In5AsN6 (Cmc2_1), carriers: electrons
functional: ML-HSE06 with spin-orbit coupling where it matters, over all directions
average electron effective mass: 0.3 m0

SnBa2SbAs (P2_1/m)
functional: ML-r2SCAN+rVV10
average electron effective mass: 0.23 m0

CoAgRb2O4 (Amm2)
functional: ML-r2SCAN+U
average electron effective mass: 3 m0

V2CrO4 (P-1)
functional: ML-r2SCAN+U
average electron effective mass: 5 m0

Cu2RbBrCl2 (P2_1/m)
functional: ML-r2SCAN+rVV10
average electron effective mass: 0.4 m0

Ra3MnZr2O9 (P-3m1)
functional: ML-r2SCAN+U
average electron effective mass: 3 m0

Bi15ErLi7Cl55 (I-4m2)
functional: ML-r2SCAN+rVV10
average electron effective mass: 1.4 m0

La6Sb4S12Te3 (Fd-3m)
functional: ML-DFT-r2SCAN
average electron effective mass: 0.5 m0

Ag4Rb3CsBr8 (R-3m)
functional: ML-r2SCAN+rVV10
average electron effective mass: 0.4 m0

NbAsO5 (Pnma)
functional: ML-DFT-r2SCAN
average electron effective mass: 0.9 m0

ThLiCsF6 (P-3)
functional: ML-DFT-r2SCAN
average electron effective mass: 19 m0

ZnSr2AsN (P2/c)
functional: ML-DFT-r2SCAN
average electron effective mass: 0.8 m0